Formula & Symmetry & Theory & Result \\
\hline
Na$_3$Co(NO$_2$)$_6$ & R$\bar{3}$ & ML-HSE06, on the structure from r²SCAN+U & high-frequency dielectric constant 2.58 \\
KVCl6 & I23 & ML-r²SCAN & r2SCAN-calculated ε$_{inf}$ 4.98 \\
Ca2LuNbO6 & P21/c & ML-HSE06 & high-frequency dielectric constant 4.08 \\
AgGeF5 & C2/c & ML-HSE06 & high-frequency dielectric constant 2.16 \\
MnSeO$_3$ (manganese selenite) & P$\bar{1}$ & ML-r²SCAN & r2SCAN-calculated ε$_{inf}$ 3.66 \\
Bi$_2$Cd$_3$Se$_2$Cl$_8$ & C2/m & ML-r²SCAN and r²SCAN+rVV10 & high-frequency dielectric constant 4.62 \\
radium cadmium telluride RaCdTe$_2$ & I4/mcm & ML-r²SCAN & r2SCAN-calculated ε$_{inf}$ 6.95 \\
AlSi$_2$C$_2$N & P2 & ML-r²SCANh & high-frequency dielectric constant 5.66 \\
CaHfSiTe$_2$Se$_3$ & Cmcm & ML-HSE06 & high-frequency dielectric constant 8.1 \\
Na2SeS & P-6m2 & ML-HSE06 & high-frequency dielectric constant 3.96 \\
strontium cobalt tantalum oxide (Sr2CoTaO6) & No. 225 & ML-r²SCAN+U & high-frequency dielectric constant 5.24 \\
Tl$_4$SiS$_4$ & Cc & ML-r²SCAN and r²SCAN+rVV10 & high-frequency dielectric constant 7.27 \\
Cd$_4$Mg$_3$Ge$_3$O$_{12}$Se & R3 & ML-HSE06 & high-frequency dielectric constant 3.20 \\
K$_3$Li$_5$Mn$_3$Co$_2$Se$_6$S$_4$ & P$\bar{1}$ & ML-HSE06 & high-frequency dielectric constant 4.80 \\
CoB$_4$O$_6$F$_2$ & P$\bar{3}$ & ML-HSE06 & high-frequency dielectric constant 2.58 \\
ZnMoSO$_6$ & P2$_1$ & ML-r²SCAN & r2SCAN-calculated ε$_{inf}$ 3.71 \\
Ba$_4$Ge$_4$Se$_3$S$_9$ & P2$_1$/c & ML-HSE06 & high-frequency dielectric constant 4.95 \\
NH$_4$Ga$_4$Br$_5$ & Cmm2 & ML-r²SCAN & r2SCAN-calculated ε$_{inf}$ 3.95 \\
In$_{24}$V$_7$SbO$_{56}$ & Fmm2 & ML-HSE06 & high-frequency dielectric constant 4.27 \\
strontium calcium nickel oxide SrCaNi$_8$O$_{16}$ & P2 & ML-HSE06, on the structure from r²SCAN+U & high-frequency dielectric constant 5.93 \\
barium calcium terbium oxide Ba$_3$Ca$_2$Tb$_{10}$O$_{20}$ & P2$_1$ & ML-r²SCANh & high-frequency dielectric constant 3.75 \\
MgV2O2(BO3) & Pbam & ML-HSE06 & high-frequency dielectric constant 5.05 \\
PtSb$_2$S$_4$ & C222$_1$ & ML-r²SCAN & r2SCAN-calculated ε$_{inf}$ 11.9 \\
Bi3SbO7 & Cmcm & ML-r²SCAN and HSE06 & high-frequency dielectric constant 5.45 \\
lanthanum indium oxide La$_3$In$_5$O$_{12}$ & P1 & ML-HSE06 & high-frequency dielectric constant 4.14 \\
Ba$_2$PrSbS$_6$ & P4$_2$/m & ML-HSE06 & high-frequency dielectric constant 6.52 \\
potassium cobalt oxide K$_9$Co$_7$O$_{16}$ & C2 & ML-PBEsol+U & high-frequency dielectric constant 4.49 \\
magnesium gallium telluride MgGa$_2$Te$_4$ & P$\bar{3}$m1 & ML-HSE06 & high-frequency dielectric constant 7.92 \\
bismuth gallium oxide Bi$_3$GaO$_6$ & Cmc2$_1$ & ML-r²SCAN & r2SCAN-calculated ε$_{inf}$ 5.62 \\
Tl$_3$BSe$_2$S & P2$_1$/m & ML-HSE06 & high-frequency dielectric constant 8.1 \\
lithium indium tin telluride LiInSn$_2$Te$_6$ & Cc & ML-HSEsol & high-frequency dielectric constant 8.1 \\
lead tin oxide PbSnO$_4$ & P$\bar{6}$2c & ML-r²SCAN & r2SCAN-calculated ε$_{inf}$ 5.49 \\